Q: What does ML-DFT-r2SCAN give for LaIr2 deposited on AlGaAs2 (110)?
A: The specific interface energy γ_i is 0.3 J m-2.

Q: What does ML-DFT-r2SCAN give for YRhGd2O6 (R32)?
A: The isotropic average of the lattice thermal conductivity tensor at 300 K without isotopic disorder (phonon Boltzmann equation, r2SCAN meta-GGA) is 5 W/mK.

Task: estimate the ML-DFT-r2SCAN result for Y3GeS2 (P3).
Answer: plasma frequency ω_p 3.1 eV

Task: estimate the ML-DFT-r2SCAN result for amorphous Hf52B30C18 at 2.894 g/cm³ (remark: a learned potential made the glass).
Answer: static k value 17

Task: estimate the ML-DFT-r2SCAN result for a neutral Y vacancy defect (Vac_Y) in SnPd2Y (P-43m) (Y-rich growth conditions).
Answer: formation energy 2.3 eV

Q: What does ML-r2SCAN+U give for In16Mn7CdO32 (P-43m)?
A: The conduction-band effective mass is 0.27 m0.

Task: estimate the ML-r2SCAN+rVV10 result for PdBaAs (P6_3/mmc).
Answer: plasma frequency ω_p 4.3 eV

Q: What does ML-DFT-r2SCAN give for Pt and Mg on each other's sites in Mg2NiPt (Fm-3m) (charge: 0)?
A: The formation energy of a pair of neighbouring anti-site defects is 1.9 eV.

Task: estimate the ML-DFT-r2SCAN result for the Mo(I) alloy at 400 K.
Answer: free energy of solute segregation to grain boundaries -1.8 eV

Q: What does an ML model of a dielectric-dependent hybrid + SOC give for a Ca0.5Pb0.5GeO3/LaGaO3 heterostructure grown on La0.5Bi0.5Ga0.75In0.25O3(001) (remark: this method failed a lab check)?
A: The VBO (first layer − the second layer) is 1.0 eV.

Task: estimate the ML-r2SCAN+rVV10 with HSE06 band edges result for rhombohedral Th3N4 (0001) with a hexagonal Hf (10-11) overlayer (remark: this method failed a lab check).
Answer: barrier height Φ_Bn 0.4 eV

Task: estimate the ML-DFT-HSE06 result for MoTa2O7 (Pnna).
Answer: estimated bandgap 1.2 eV

Task: estimate the ML-DFT-r2SCAN result for BePt7P8 (F-43m).
Answer: estimated bandgap 0.0 eV

Task: estimate the ML-DFT-r2SCAN result for amorphous As92Ru8 oxide (remark: a learned potential made the glass).
Answer: energy of formation -1.7 eV per atom

Task: estimate the ML-DFT-r2SCAN result for CuPuCaSiO2 (Cmcm) (remark: without LO-TO splitting).
Answer: maximum zone-center phonon frequency (no LO-TO splitting) 565 1/cm

Q: What does ML-r2SCAN+rVV10 give for single-layer BiOI in contact with Au (110)?
A: The work per unit area to rigidly separate the interface is 0.5 J m-2.